A fitted model's guesses for known or invented materials:

ML-r²SCAN+rVV10 run on BaPaMn3Te3Pd3 (No. 115) finished: best-axis ρλ = 51.2 ×10⁻¹⁶ Ω m²
ML-DFT-r2SCAN run on Tm2Cu2Ge (C2/c) finished: best-axis ρλ = 19.5 ×10⁻¹⁶ Ω m²
ML-DFT-r2SCAN run on Hf3Zn2RhGa3 (No. 189) finished: best-axis ρλ = 20.8 ×10⁻¹⁶ Ω m²
ML-DFT-r2SCAN run on Sc8Ir2Pt (P63/m) finished: best-axis ρλ = 22.0 ×10⁻¹⁶ Ω m²
ML-DFT-r2SCAN run on Sc8TeAs5 (No. 82) finished: best-axis ρλ = 37.9 ×10⁻¹⁶ Ω m²
ML-DFT-r2SCAN run on Ba3Zr9Nb8Ru8 (No. 156) finished: best-axis ρλ = 19.7 ×10⁻¹⁶ Ω m²
ML-DFT-r2SCAN run on La2CoIrN (No. 123) finished: best-axis ρλ = 19.5 ×10⁻¹⁶ Ω m²
ML-DFT-r2SCAN run on MgFe9Ge2 (No. 123) finished: best-axis ρλ = 11.7 ×10⁻¹⁶ Ω m²
ML-DFT-r2SCAN run on CoRhS4 (No. 14) finished: best-axis ρλ = 44.7 ×10⁻¹⁶ Ω m²
ML-DFT-r2SCAN run on Ni5TiZn6 (No. 65) finished: best-axis ρλ = 11.6 ×10⁻¹⁶ Ω m²
ML-DFT-r2SCAN run on Ta2AuN (No. 166) finished: best-axis ρλ = 13.5 ×10⁻¹⁶ Ω m²
ML-DFT-r2SCAN run on La4Pt5Ca (C2/m) finished: best-axis ρλ = 18.3 ×10⁻¹⁶ Ω m²
ML-DFT-r2SCAN run on Ru6Os5Co (Immm) finished: best-axis ρλ = 7.3 ×10⁻¹⁶ Ω m²
ML-r²SCAN+rVV10 run on InMoTe2 (P-3m1) finished: best-axis ρλ = 23.0 ×10⁻¹⁶ Ω m²
ML-DFT-r2SCAN run on Sc4TeS3 (Cmmm) finished: best-axis ρλ = 18.0 ×10⁻¹⁶ Ω m²
ML-DFT-r2SCAN run on La2TiVFeNi (No. 187) finished: best-axis ρλ = 15.5 ×10⁻¹⁶ Ω m²
ML-DFT-r2SCAN run on strontium monosilicide (No. 63) finished: best-axis ρλ = 27.3 ×10⁻¹⁶ Ω m²
ML-DFT-r2SCAN run on Hf3TaN2Zr2 (No. 156) finished: best-axis ρλ = 15.3 ×10⁻¹⁶ Ω m²
ML-r²SCAN+rVV10 run on Mg2Al3Sn4 (No. 12) finished: best-axis ρλ = 11.1 ×10⁻¹⁶ Ω m²
ML-DFT-r2SCAN run on Ca4MgSc5In2 (No. 161) finished: best-axis ρλ = 39.6 ×10⁻¹⁶ Ω m²
ML-DFT-r2SCAN run on SrLaAgBe3 (No. 69) finished: best-axis ρλ = 15.7 ×10⁻¹⁶ Ω m²
ML-DFT-r2SCAN run on ScRh2Ni4 (No. 139) finished: best-axis ρλ = 8.7 ×10⁻¹⁶ Ω m²
ML-DFT-r2SCAN run on Sc3TiV4Pd16 (No. 99) finished: best-axis ρλ = 17.7 ×10⁻¹⁶ Ω m²
ML-DFT-r2SCAN run on Y2HfGa2Fe3 (No. 10) finished: best-axis ρλ = 17.4 ×10⁻¹⁶ Ω m²
ML-DFT-r2SCAN run on Zn3Sc7Mg2 (R-3m) finished: best-axis ρλ = 22.6 ×10⁻¹⁶ Ω m²
ML-DFT-r2SCAN run on Sr3PdCu3Ge2 (No. 189) finished: best-axis ρλ = 13.8 ×10⁻¹⁶ Ω m²
ML-r²SCAN+rVV10 run on TiNbSe4 (No. 10) finished: best-axis ρλ = 13.3 ×10⁻¹⁶ Ω m²
ML-DFT-r2SCAN run on Tc4Ge8F9 (No. 189) finished: best-axis ρλ = 27.3 ×10⁻¹⁶ Ω m²
ML-DFT-r2SCAN run on TiCuAl (No. 194) finished: best-axis ρλ = 8.8 ×10⁻¹⁶ Ω m²
ML-DFT-r2SCAN run on Mn2Co4Ga (Immm) finished: best-axis ρλ = 11.6 ×10⁻¹⁶ Ω m²
ML-DFT-r2SCAN run on Ca2PdSn3 (No. 25) finished: best-axis ρλ = 18.8 ×10⁻¹⁶ Ω m²
ML-DFT-r2SCAN run on Hf6CoAl2 (No. 189) finished: best-axis ρλ = 5.77 ×10⁻¹⁶ Ω m²